Surrogate-model predictions for possibly hypothetical materials:

When ScFe3C (211) (Pm-3m) is calculated with ML-PBEsol, the surface energy is 2.76 J/m2.

We ran ML-r²SCAN on Fe6AlO5 (Immm) and found that its shear modulus is 57 GPa.

We ran ML-r2SCAN+rVV10 with HSE06 band edges on a Pm-3m YAg(100) contact to Pbca HfO2(010) (remark: this method failed a lab check) and found that its electron barrier is 1.01 eV.

We ran ML-r²SCAN on the Si(100)/PdSn3 interface, with Sc segregation and found that its interface energy is 0.45 J/m².

When a neutral Ga vacancy in HfGaAlGe (I-4m2) (Ga-rich) is calculated with ML-r²SCAN, the defect formation energy is 0.42 eV.

When Mg30Sb22Te35Se13 glass is calculated with ML-r2SCAN+rVV10 (remark: a learned potential made the glass), the formation energy is -0.56 eV/atom.

When MnCo2Se4 (01-12) (R-3m) is calculated with ML-r²SCAN, the work function is 5.28 eV.

We ran ML-r²SCAN on Sn0.57B0.43O0.565N0.813 glass (remark: a learned potential made the glass) and found that its static dielectric constant is 17.2.

We ran ML-r²SCAN on CsCu5Mo2O7 (Cmmm) and found that its shear modulus is 24.7 GPa.

We ran ML-r2SCAN+rVV10 on W(NH3)O3 (P1) and found that its hole mass is 3.21 m_e.

When In3LaS2 (011) (Immm) is calculated with an ML model of the study of adsorption in HSE06+D4 (starting from r2SCAN's structures), the adsorption energy of N by HSE06+D4 is 0.60 eV.

When amorphous Y60S40 oxynitride with 10% N is calculated with ML-HSE06 (remark: a learned potential made the glass), the predicted gap with tail states is 4.81 eV.

We ran ML-r²SCAN on Co3S3MnB3 (P6_3mc) and found that its shear modulus is 75 GPa.

We ran ML-HSE06 + SOC on the Mg0.0625Cd0.9375S/Cd0.6875Hg0.3125Se heterojunction on a (001) InP substrate (remark: this method failed a lab check) and found that its electron barrier from the first layer into the second is -0.62 eV.

We ran ML-r2SCAN+U on NiSeSO7 (R-3m) and found that its predicted band gap is 2.99 eV.

When Y3SbSe6 (10-2) (P2_1/m) (from the bulk band edges) is calculated with ML-r2SCAN+rVV10, the ionization energy is 5.59 eV.

When the AlGaN2(000-1)/Ca5Sb3 interface is calculated with ML-r²SCAN, the interface energy is 1.31 J/m².

When Hf3NiPt2Al3 (P-62m) is calculated with ML-r²SCAN, the plasma frequency is 3.27 eV.

We ran ML-r²SCAN on Ac7Tb8Fe4Cu7C (Pmm2) and found that its plasma frequency is 1.69 eV.

We ran ML-r2SCAN+rVV10 on AgBi(IO3)4 (Cc) and found that its bulk modulus is 42.2 GPa.

We ran ML-r²SCAN on AgTiF5 (C2/c) (remark: without LO-TO splitting) and found that its top optical phonon is 644 cm-1.

We ran ML-r2SCAN+rVV10 with HSE06 band edges on Pca21 HfO2(210) on Pcca BiGaO3(010) and found that its valence offset (film less substrate) is -1.12 eV.

When Se19S81 glass is calculated with an ML model of a learned potential, the density is 2.40 g/cm³.

We ran ML-r2SCAN with HSE06 band edges on V2H on SiGe(110) (remark: this method failed a lab check) and found that its electron barrier is 0.62 eV.